Surrogate-model predictions

diamond (C), Sn-Zn pair (Sn<sub>C</sub>–Zn<sub>C</sub>)
functional: ML-predicted HSE06
binding energy (positive if they attract) (Sn_C(0) + Zn_C(-1) → Sn_C–Zn_C(-1)): 1.07 eV

β-Ga<sub>2</sub>O<sub>3</sub> [C2/m, No. 12], As-Sc pair (As<sub>Ga</sub>–Sc<sub>Ga</sub>)
functional: ML-predicted HSE06
binding energy (positive if they attract) (As_Ga(+2) + Sc_Ga(0) → As_Ga–Sc_Ga(+2)): 0.1 eV

ZnSe, Mg-Cl pair (Mg<sub>Zn</sub>–Cl<sub>i</sub>)
functional: ML-predicted HSE06
binding energy (positive if they attract) (between neutral defects): 0.3 eV

alpha-quartz SiO<sub>2</sub>, Ag-N pair (Ag<sub>Si</sub>–N<sub>i</sub>)
functional: ML-predicted HSE06
remark: shallow levels aren't counted
transition level above valence band (+1/0): 1.57 eV

InP, Hf-Ni pair (Hf<sub>In</sub>–Ni<sub>i</sub>)
functional: surrogate HSE06
binding energy (positive if they attract) (Hf_In(+1) + Ni_i(+1) → Hf_In–Ni_i(+2)): -0.29 eV

bixbyite In2O3 [Ia-3], Sc on In's site next to Se on O's site
functional: ML-HSE06
remark: shallow levels aren't counted
transition level below conduction band (+6/+4): 2.1 eV

cubic Y<sub>2</sub>O<sub>3</sub> [Ia-3, No. 206], C-vacancy pair (C<sub>O</sub>–V<sub>O</sub>)
functional: ML-estimated HSE06
binding energy (positive if they attract) (C_O(-2) + v_O(+1) → C_O–v_O(-1)): 1.15 eV

monoclinic HfO<sub>2</sub> [P2<sub>1</sub>/c, No. 14], La-Na pair (La<sub>Hf</sub>–Na<sub>Hf</sub>)
functional: ML-estimated HSE06
remark: shallow levels aren't counted
transition level above valence band (-2/-4): 2.14 eV

MgO, S-Sn pair (S<sub>O</sub>–Sn<sub>Mg</sub>)
functional: surrogate HSE06
remark: shallow levels aren't counted
transition level above valence band (0/-1): 6.31 eV

zinc-blende GaAs [F-43m], Ti on Ga's site next to interstitial Mn
functional: ML-estimated HSE06
remark: shallow levels aren't counted
transition level above valence band (+2/+1): 0.37 eV

diamond cubic Si [Fd-3m], vacancy of Si next to interstitial N
functional: estimated HSE06
remark: shallow levels aren't counted
transition level above valence band (0/-1): 0.78 eV

baddeleyite (ZrO<sub>2</sub>), Ag-Li pair (Ag<sub>Zr</sub>–Li<sub>i</sub>)
functional: surrogate HSE06
remark: shallow levels aren't counted
transition level above valence band (-1/-2): 1.63 eV